Rb<sub>5</sub>Co<sub>2</sub>O<sub>4</sub> (space group Cmcm, #63) | ML-HSE06 | high-frequency dielectric constant ε<sub>∞</sub>: 3.19
Zn<sub>8</sub>Cd<sub>16</sub>OSe<sub>15</sub>S<sub>8</sub> (space group P1, #1) | ML-HSEsol | predicted bandgap energy: 1.68 eV
amorphous Zr<sub>0.65</sub>Fe<sub>0.25</sub>Ni<sub>0.1</sub> | ML-r2SCAN (remark: a learned potential made the glass) | formation energy E<sub>f</sub>: 0.01 eV atom⁻¹
ScF<sub>3</sub>(110)/TiO<sub>2</sub>(101) (I4<sub>1</sub>/amd) stack, coincidence cell 3 | ML-r2SCAN+rVV10 with HSE06 band edges | VBM of ScF<sub>3</sub> relative to TiO<sub>2</sub>: -2.53 eV
Ir(100)/monolayer GaS contact | ML-r2SCAN+rVV10 | unrelaxed work of separation W<sub>sep</sub>: 1.44 J/m2
AlAs<sub>1−x</sub>P<sub>x</sub> (x = 0.6875)/In<sub>0.5</sub>Al<sub>0.5</sub>As<sub>0.1875</sub>P<sub>0.8125</sub> on GaAs(001) | ML-HSE06+SOC (remark: this method failed a lab check) | CBM of In<sub>0.5</sub>Al<sub>0.5</sub>As<sub>0.1875</sub>P<sub>0.8125</sub> relative to AlAs<sub>0.3125</sub>P<sub>0.6875</sub>: 0.38 eV
Nb<sub>3</sub>S<sub>4</sub>(10-10)/ErAuSn(110) interface | ML-r2SCAN+rVV10 with HSE06 band edges (remark: this method failed a lab check; 4f levels left out) | n-type SBH: 0.19 eV
Ba2HgF6 (space group Cmce) | ML-r2SCAN | m<sub>h</sub>*: 6.4 m₀
Cu<sub>3</sub>AuO<sub>2</sub> (110) (space group I4<sub>1</sub>32, #214) | an ML model of the study of adsorption in HSE06 (starting from r2SCAN+rVV10's structures) | CO adsorption energy (HSE06): -1.09 eV
Na<sub>2</sub>S<sub>3</sub> (space group Cmc2<sub>1</sub>, #36), missing Na atom, in the growth regime where the defect forms most readily | ML-r2SCAN+rVV10 with HSE06 band edges (remark: further charges may be stable) | formation energy with the Fermi level at midgap: 0.48 eV
c-BN(110)–TiNi<sub>2</sub>Ga interface | ML-r2SCAN with HSE06 band edges (remark: this method failed a lab check) | n-type SBH: 2.98 eV
Rh(111) on Al<sub>2</sub>O<sub>3</sub>(0001) (corundum type) | ML-r2SCAN+rVV10 with HSE06 band edges | n-type SBH: 5.66 eV
CdRu<sub>2</sub>O<sub>6</sub> (space group P-31m, #162), Cd hopping between interstitial positions, ion charge: 2, path: the easiest | ML-r2SCAN on a learned potential's paths | migration energy: 0.70 eV
Ru(0001) on fluorite-structured CaF<sub>2</sub>(110) | ML-r2SCAN+rVV10 with HSE06 band edges | n-type SBH: 4.32 eV
amorphous Ta<sub>0.42</sub>Y<sub>0.41</sub>La<sub>0.17</sub>O<sub>1.92</sub> | an ML model of a learned potential | density: 6.09 g/cm³
TlAgBiSbS<sub>4</sub> (space group Pna2<sub>1</sub>, #33), for T = 300 K | ML-r2SCAN | lattice thermal conductivity without isotope scattering: 0.43 W m⁻¹ K⁻¹